## a-Hf₀.₅₁Y₀.₃₉Si₀.₁O₁.₈₀₅
ML-r2SCAN+rVV10 results
remark: a learned potential made the glass
energy of formation: -3.7 eV atom⁻¹

## a-Ge₀.₃₆C₀.₂₆Se₀.₃₈
ML-r2SCAN+rVV10 results
remark: a learned potential made the glass
energy of formation: -0.1 eV atom⁻¹

## Fe₀.₅₃Cr₀.₂₁B₀.₂₆ metallic glass
ML-DFT (r2SCAN) results
remark: a learned potential made the glass
energy of formation: 0.1 eV atom⁻¹

## a-In₀.₁₅Si₀.₁Te₀.₀₂Se₀.₇₃
ML-r2SCAN+rVV10 results
remark: a learned potential made the glass
energy of formation: -0.3 eV atom⁻¹

## a-Hf₀.₈₄Ba₀.₁₆O₁.₈₄
ML-r2SCAN+rVV10 results
remark: a learned potential made the glass
energy of formation: -3.7 eV atom⁻¹

## Fe₀.₇₈Co₀.₀₆Ni₀.₀₆B₀.₁ metallic glass
ML-DFT (r2SCAN) results
remark: a learned potential made the glass
energy of formation: 0.1 eV atom⁻¹

## Y₀.₇₄Zr₀.₁₁La₀.₀₈Mg₀.₀₇ metallic glass
ML-DFT (r2SCAN) results
remark: a learned potential made the glass
energy of formation: 0.1 eV atom⁻¹

## amorphous In52Sn28Mg20 oxide
ML-r2SCAN+rVV10 results
remark: a learned potential made the glass
energy of formation: -1.9 eV atom⁻¹